Machine-learning estimates for possibly hypothetical materials:

When the Cu3MoO4(1 1 -1) surface (#10) is calculated with ML-r2SCAN+U, the surface formation energy is 0.60 J/m2.
When the (001) surface of VBe7C (P4/mmm) is calculated with ML-r²SCAN, the surface formation energy is 1.93 J/m2.
When the (111) surface of Sr7ZnF16 (Fm-3m) is calculated with ML-r²SCAN, the surface formation energy is 0.42 J/m2.
We ran ML-r2SCAN+rVV10 on the TlGaAs6S12(1 1 0) surface (#71) and found that its surface formation energy is 0.24 J/m2.
When the NiCrTe4(1 1 -1) surface (#12) is calculated with ML-r2SCAN+rVV10, the surface formation energy is 0.42 J/m2.
When the BaCuCrTe3(1 1 1) surface (#63) is calculated with ML-r2SCAN+rVV10, the surface formation energy is 0.53 J/m2.
We ran ML-r²SCAN on the Mn6CuRh(1 0 1) surface (#123) and found that its surface formation energy is 1.90 J/m2.
We ran ML-r²SCAN on the Pd6AuIn(11-22) surface (#187) and found that its surface formation energy is 1.42 J/m2.
When the BaNi2P4(0 0 1) surface (#70) is calculated with ML-r²SCAN, the surface formation energy is 0.73 J/m2.
We ran ML-r²SCAN on the ZnBe3O4(0 0 1) surface (#121) and found that its surface formation energy is 1.67 J/m2.
We ran ML-r²SCAN on the ScMgTi2N(1 0 2) surface (#123) and found that its surface formation energy is 1.88 J/m2.
We ran ML-r²SCAN on the (107) surface of Co4Rh3 (I4/mmm) and found that its surface formation energy is 2.21 J/m2.
When the Sr12Nb4Sn3TeO11(0001) surface (#186) is calculated with ML-r²SCAN, the surface formation energy is 0.82 J/m2.
When the KMn2Fe2N4(0001) surface (#156) is calculated with ML-r2SCAN+rVV10, the surface formation energy is 0.68 J/m2.
When the Sc4Co3Fe(1 1 3) surface (#123) is calculated with ML-r²SCAN, the surface formation energy is 1.85 J/m2.
We ran ML-r²SCAN on the Ti4PdCu(1 3 1) surface (#65) and found that its surface formation energy is 1.99 J/m2.
We ran ML-r2SCAN+rVV10 on the Sr2PAt(01-15) surface (#166) and found that its surface formation energy is 0.55 J/m2.
When the Ge2Si2O7(0 0 1) surface (#4) is calculated with ML-r²SCAN, the surface formation energy is 0.61 J/m2.
We ran ML-r²SCAN on the (10-14) surface of Y2GeSe (R-3m) and found that its surface formation energy is 0.74 J/m2.
When the LiNaGe2Cl6(2 1 1) surface (#205) is calculated with ML-r²SCAN, the surface formation energy is 0.15 J/m2.
We ran ML-r2SCAN+rVV10 on the Cu9Cd3SnAs3S13(3-2-12) surface (#146) and found that its surface formation energy is 0.57 J/m2.
We ran ML-GGA-PBEsol on the CuCdVO4(0 1 0) surface (#63) and found that its surface formation energy is 0.50 J/m2.
We ran ML-r2SCAN+rVV10 on the (11-26) surface of Rb4Mg3GeI12 (R-3m) and found that its surface formation energy is 0.22 J/m2.
We ran ML-r2SCAN+rVV10 on the RaCuNbS4(1 0 1) surface (#82) and found that its surface formation energy is 0.41 J/m2.
When the scandium(III) sulfide(0 0 1) surface (#9) is calculated with ML-r2SCAN+rVV10, the surface formation energy is 0.75 J/m2.
When the BaMgSbF(1 0 0) surface (#129) is calculated with ML-r2SCAN+rVV10, the surface formation energy is 0.79 J/m2.
When the Ag3TeAs2Ru3(1 1 1) surface (#65) is calculated with ML-r²SCAN, the surface formation energy is 0.86 J/m2.
When the Zr3Te4S2(10-12) surface (#156) is calculated with ML-r2SCAN+rVV10, the surface formation energy is 0.49 J/m2.
When the YIr2Ga2(0 1 0) surface (#41) is calculated with ML-r²SCAN, the surface formation energy is 1.53 J/m2.
We ran ML-r2SCAN+D4 on the Tb3Cu3Sb4(4 1 1) surface (#220) and found that its surface formation energy is 1.24 J/m2.
When the Mg3Zn3Te2Se3O(1 0 2) surface (#1) is calculated with ML-r2SCAN+rVV10, the surface formation energy is 0.53 J/m2.
We ran ML-r²SCAN on the Th3WN6(1 1 0) surface (#206) and found that its surface formation energy is 1.04 J/m2.